# Surrogate-model predictions for materials that may not exist

P2Sc3Si (space group Immm, No. 71) / ML-r2SCAN, from the Fermi surface / average unscreened plasma frequency: 3.74 eV
Hf4KN2Sc (space group R3m, No. 160) / ML-DFT (r2SCAN) / plasma energy: 2.64 eV
Fe28La6N7Ni36Pt2 (space group Pm, No. 6) / ML-DFT (r2SCAN) / plasma energy: 1.91 eV
InNi4Sc2Sn (space group Fm-3m, No. 225) / ML-DFT (r2SCAN) / plasma energy: 4.36 eV
Ga5IrLa (space group Fmmm, No. 69) / ML-DFT (r2SCAN) / Drude plasma frequency calculated with r2SCAN: 4.32 eV
Mn2Ta3 (space group Fddd, No. 70) / ML-DFT (r2SCAN) / plasma energy: 3.00 eV
CFe2SnSr (space group Cmmm, No. 65) / ML-DFT (r2SCAN) / plasma energy: 1.68 eV
Se2TiY4 (space group Cmce, No. 64) / ML-r2SCAN+rVV10 / plasma energy: 1.58 eV
Fe9Ga6Lu6NiSi14 (space group I-4, No. 82) / ML-DFT (r2SCAN) / plasma energy: 1.43 eV
SrCuAu3 (space group Cmcm) / ML-DFT (r2SCAN) / plasma energy: 4.37 eV
AsGeRu2 (space group P21/m, No. 11) / ML-DFT (r2SCAN) / plasma energy: 2.97 eV
KO6Rh3 (space group P63/m, No. 176) / ML-DFT (r2SCAN) / plasma energy: 1.18 eV